Compound  Functional  Remark  Result
P2/c indium niobate (010) grown on Cmc21 disilicon dinitride oxide (110)  ML-r2SCAN+rVV10 with HSE06 band edges  -  valence band lineup (InNbO4 measured from Si2N2O) -1.4 eV
F-43m SiC(110) on 4H SiC(0001)B, fit 3  ML-r2SCAN+rVV10 with HSE06 band edges  -  valence band lineup (film measured from the substrate) 0.4 eV
Cm AlGa3N4(010) [wurtzite (11-20)] grown on R-3m boron(10-11)  ML-r2SCAN+rVV10 with HSE06 band edges  -  valence band lineup (AlGa3N4 measured from B) -2.4 eV
Ibam silicon disulfide (010) grown on Pnma antimony selenide (101)  ML-r2SCAN+rVV10 with HSE06 band edges  -  valence band lineup (SiS2 measured from Sb2Se3) -1.1 eV
P4/nmm barium hydride chloride (001) grown on I-42d silver gallium sulfide (110)  ML-r2SCAN+rVV10 with HSE06 band edges  -  valence band lineup (BaHCl measured from AgGaS2) -0.5 eV
P63/m Si3N4(10-10) on Fm-3m CaF2(110)  ML-r2SCAN+rVV10 with HSE06 band edges  -  valence band lineup (Si3N4 measured from CaF2) 4.1 eV
Ia-3 Lu2O3(110) on I-42d CuGaS2(110)  ML-r2SCAN+rVV10 with HSE06 band edges  -  valence band lineup (Lu2O3 measured from CuGaS2) -2.4 eV
Pnma ThS2(100) on P-31m BaSb2O6(10-12)  ML-r2SCAN+rVV10 with HSE06 band edges  -  valence band lineup (ThS2 measured from BaSb2O6) 2.9 eV
R-3 CaPtF6(01-12) on Pnma Ca2Sn(001)  ML-r2SCAN+rVV10 with HSE06 band edges  -  valence band lineup (CaPtF6 measured from Ca2Sn) -3.6 eV
P4/nmm barium hydride iodide (001) grown on Cmc21 potassium triselenide (100)  ML-r2SCAN+rVV10 with HSE06 band edges  -  valence band lineup (BaHI measured from K2Se3) -0.4 eV
R-3m yttrium oxyfluoride (0001) grown on Fd-3m germanium(100)  ML-r2SCAN+rVV10 with HSE06 band edges  -  valence band lineup (YOF measured from Ge) -3.6 eV
R-3m TlErS2(0001) grown on P4mm barium titanate (210)  ML-r2SCAN+rVV10 with HSE06 band edges  4f levels left out  valence band lineup (TlErS2 measured from BaTiO3) 2.4 eV
I-42d CuBSe2(101) grown on Fdd2 Sr3P4(110)  ML-r2SCAN+rVV10 with HSE06 band edges  -  valence band lineup (CuBSe2 measured from Sr3P4) -0.2 eV
P-42m AgIn5Se8(001) grown on Pnma lead chloride (001)  ML-r2SCAN+rVV10 with HSE06 band edges  -  valence band lineup (AgIn5Se8 measured from PbCl2) 1.3 eV
R3m germanium telluride (11-20) grown on R-3c alumina(0001)  ML-r2SCAN+rVV10 with HSE06 band edges  -  valence band lineup (GeTe measured from Al2O3) 3.1 eV
Pnma molybdenum trioxide (100) grown on R-3m RbLuS2(0001)  ML-r2SCAN+rVV10 with HSE06 band edges  -  valence band lineup (MoO3 measured from RbLuS2) -2.6 eV
Cmc21 SrBi2Ta2O9(100) on Amm2 BaTiO3(100)  ML-r2SCAN+rVV10 with HSE06 band edges  -  valence band lineup (SrBi2Ta2O9 measured from BaTiO3) 0.2 eV
P3121 beryllium fluoride (10-11) grown on P4/nmm AgLaOS(102)  ML-r2SCAN+rVV10 with HSE06 band edges  -  valence band lineup (BeF2 measured from AgLaOS) -5.9 eV
Pnnm tetraindium tritelluride (010) grown on P63/mmc molybdenum ditelluride (0001)  ML-r2SCAN+rVV10 with HSE06 band edges  -  valence band lineup (In4Te3 measured from MoTe2) 0.7 eV
C2/c bismuth dioxide (11-1) grown on Fm-3m lead telluride (100)  ML-r2SCAN+rVV10 with HSE06 band edges  -  valence band lineup (BiO2 measured from PbTe) -2.2 eV
Cmcm BaPdS2(110) on F-43m LiZnN(110)  ML-r2SCAN+rVV10 with HSE06 band edges  -  valence band lineup (BaPdS2 measured from LiZnN) -0.4 eV
R-3m Sb2Te2Se(0001) grown on R-3m yttrium oxyfluoride (01-12)  ML-r2SCAN+rVV10 with HSE06 band edges  -  valence band lineup (Sb2Te2Se measured from YOF) 3.0 eV
Cmce Bi2TeO6(110) on P42/mnm SnO2(101)  ML-r2SCAN+rVV10 with HSE06 band edges  -  valence band lineup (Bi2TeO6 measured from SnO2) 0.3 eV
R-3c tellurium trioxide (01-12) grown on P3121 germanium dioxide (10-11)  ML-r2SCAN+rVV10 with HSE06 band edges  -  valence band lineup (TeO3 measured from GeO2) 0.0 eV